Machine-learning estimates for materials that may not exist

Crystal, Space group, Case, Method, Remark, Result
SrCuP3, Cmc21, -, ML-r2SCAN+U, -, lowest plasma frequency 0.8 eV
monoclinic PbInU3Se7Cl7, No. 14, -, ML-r2SCAN + SOC, -, conduction spin splitting coefficient α 0.000 eV Å
orthorhombic Sr2NiZr, No. 59, -, ML-DFT-r2SCAN, -, volume 34 Å³ per atom
trigonal InZn6Ba2, No. 164, -, ML-DFT-r2SCAN, -, resistivity times mean free path along worst axis 20 ×10⁻¹⁶ Ω m²
tetragonal AlMg30CuO32, No. 123, -, ML-DFT-r2SCAN, -, electron polaron mass 0.6 m_e
tetragonal Sr2GeB2O7, No. 113, -, ML-DFT-r2SCAN, -, largest longitudinal g 5 mV m/N
LuN2, I4/mmm, -, ML-DFT-r2SCAN, -, permittivity at 633 nm (ε1) -6
rhombohedral Ba8As3TiSe4, No. 166, -, ML-r2SCAN+rVV10, -, width of hyperbolic range 0.00 eV
orthorhombic MoAg4O5, No. 51, -, ML-DFT-r2SCAN, -, widest phonon gap 147 cm-1
amorphous Fe52Si38P10, -, -, ML-DFT-r2SCAN, a learned potential made the glass, mean bond length 2.50 Å
orthorhombic Hg3Cd9As2Br18, No. 20, -, ML-r2SCAN+rVV10 shifted to the HSE06 gap, -, Abbe number 11
Ag2MgSnSe4, I-42m, As on Se's site, ML-DFT-HSE06, further charges may be stable, transition level below conduction band (0/-1) 0.2 eV
rhombohedral Ru3Zr2Si, No. 166, -, ML-DFT-r2SCAN, -, lowest plasma frequency 3.4 eV
rhombohedral Au6BaCs4, No. 167, -, ML-DFT-r2SCAN, -, mean longitudinal polar phonon 12 meV
hexagonal Bi2CoSc6, No. 189, -, ML-DFT-r2SCAN, -, reflectance (450 nm) 42 %
trigonal ZnCu6Y2, No. 164, -, ML-DFT-r2SCAN, -, plasmonic quality −ε1/ε2 at 633 nm 1.1
monoclinic In7Zn4La3, No. 12, -, ML-DFT-r2SCAN, -, interband ε2 (0.75 eV) 52
tetragonal Al2Ni2Y, No. 139, (001) face, ML-DFT-r2SCAN, -, tensile surface stress averaged over directions 0.5 N/m
orthorhombic AlScMnSe4, No. 74, -, ML-DFT-r2SCAN, -, mean phonon frequency 166 cm-1
monoclinic UCaTl2Te4, No. 10, -, ML-r2SCAN+rVV10, -, states at Fermi level 0.21 per eV per atom
cubic PdRh3H, No. 221, -, ML-DFT-r2SCAN, -, interband ε2 (5 eV) 4.7
AuSbTe3, R-3m, -, ML-DFT-r2SCAN, -, colour CIELAB (L*) 88
orthorhombic Ir4La3P4, No. 71, -, ML-DFT-r2SCAN, -, permittivity at 633 nm (ε2) 16
rhombohedral AlAg2KF6, No. 148, -, ML-r2SCAN shifted to the HSE06 gap, -, refractive index at 589 nm (across c) 1.5